{"formula": "FeNi12OsZn2", "sg": "P4/mmm, #123", "xc": "ML-r2SCAN", "DOS spin polarization at EF [%]": -47}
{"formula": "YSc2V2", "sg": "P4/nmm, #129", "xc": "ML-r2SCAN", "ε2^inter(0.75 eV)": 35}
{"formula": "Nb15N", "sg": "Pm-3m, #221", "xc": "ML-r2SCAN", "ε2^inter(3 eV)": 19}
{"formula": "CuAu3Al4", "sg": "R-3m, #166", "xc": "ML-r2SCAN", "ε2^inter(5 eV)": 3.8}
{"formula": "GeSb2Se6", "sg": "C2/c, #15", "xc": "ML-r²SCAN+rVV10", "net spin moment [μB/atom]": 0.00}
{"formula": "Au3GaHf", "sg": "C2/m", "xc": "ML-r2SCAN", "ε2^inter(2 eV)": 25}
{"formula": "a-Si27.2Na6.7B3.4O62.8", "xc": "ML-r²SCAN with HSE06's shift", "remark": "a learned potential made the glass; this method failed a lab check", "n(633 nm)": 1.47}
{"formula": "La10Zr5Zn3Sn6", "sg": "R-3, #148", "xc": "ML-r2SCAN", "elastic constant C13 [GPa]": 34}
{"formula": "Mg4SRh15", "sg": "P4/mmm", "xc": "ML-r2SCAN", "ε2^inter(1.5 eV)": 42}
{"formula": "Lu3Sc2Ga3O12 garnet", "xc": "ML-r²SCAN shifted to the HSE06 gap", "α at 589 nm (direct transitions only) [per μm]": 0}
{"formula": "Nb3Fe4SbO16", "sg": "P21/c, #14", "xc": "ML-r²SCAN+U", "ρ [g cm⁻³]": 5.5}
{"formula": "La3Au3Ga2", "sg": "Cmcm, #63", "xc": "ML-r2SCAN", "T_lum (film thickness 10 nm) [%]": 31}
{"formula": "Rh2PtIn4", "sg": "I4/mmm, #139", "xc": "ML-r2SCAN", "ε2^inter(0.75 eV)": 29}
{"formula": "ZnCrF5", "sg": "P-1, #2", "xc": "ML-r²SCAN+U and HSE06", "maximum polar LO phonon wavenumber [cm-1]": 701}
{"formula": "Ca8NiLi2", "sg": "C2/m, #12", "xc": "ML-r2SCAN", "N(EF) with SOC [per eV per atom]": 0.8}
{"formula": "Pb3O2I2", "sg": "Pnma, #62", "xc": "ML-r²SCAN+rVV10 shifted to the HSE06 gap", "optical anisotropy Δn (589 nm)": 0.08}
{"formula": "Sr2In5Cu3", "sg": "P-4m2, #115", "xc": "ML-r2SCAN", "ε2^inter(0.75 eV)": 31}
{"formula": "BaAuIn", "sg": "C2/m, #12", "xc": "ML-r2SCAN", "elastic constant C44 [GPa]": 22}
{"formula": "Fe8AcS", "sg": "I-4c2, #120", "xc": "ML-r²SCAN+rVV10", "ρ [g cm⁻³]": 7.9}
{"formula": "In0.25Ga0.75As0.5625Sb0.4375/InP0.4375As0.5625 heterojunction, strained to In0.625Al0.375As (001)", "xc": "ML-HSE06 + spin-orbit coupling", "estimated band gap Eg of InAs0.5625P0.4375 [eV]": 0.8}
{"formula": "CsNa2P", "sg": "Pmmn, #59", "xc": "ML-r²SCAN+rVV10 and r²SCAN", "frequency of the most intense IR-active phonon [cm-1]": 185}
{"formula": "YAg4Zn3", "sg": "P4/mmm, #123", "xc": "ML-r2SCAN", "elastic constant C13 [GPa]": 84}
{"formula": "P-3m1 CaMg2As2(10-11) on Fm-3m CaS(100)", "xc": "ML-r²SCAN+rVV10", "shortest nearest-neighbour distance across the interface [Å]": 2.6}
{"formula": "Ru2PdSi", "sg": "P63/mmc, #194", "xc": "ML-r2SCAN", "product of electrical resistivity ρ and carrier mean free path λ [×10⁻¹⁶ Ω m²]": 9}
{"formula": "Zn(H2VO2)2", "sg": "Pmma", "xc": "ML-r²SCAN+rVV10", "elastic constant C13 [GPa]": 52}
{"formula": "C15 PrMg2(111) with a cubic TaC(100) overlayer", "xc": "ML-r²SCAN+rVV10", "V_CPD [eV]": 0.3}
{"formula": "MgAu2Cl8", "sg": "Fmmm", "xc": "ML-r2SCAN", "lattice vibrational free energy at 50 K [meV per atom]": 32}
{"formula": "BaCaPt2F12", "sg": "P21/c", "xc": "ML-r2SCAN", "lattice vibrational free energy at 50 K [meV per atom]": 53}
{"formula": "langbeinite-type Tl2Ni2(SO4)3", "xc": "ML-HSE06, of the electrons alone, at long wavelengths", "RI": 1.7}
{"formula": "Y2MnBBi", "sg": "C2", "xc": "ML-r2SCAN", "elastic constant C33 [GPa]": 138}
{"formula": "Fe7Ir2", "sg": "P-3m1", "xc": "ML-r2SCAN", "CIELAB lightness L*": 80}
{"formula": "Ca5V3O13", "sg": "P-1, #2", "xc": "ML-r²SCAN+U", "elastic constant C44 [GPa]": 35}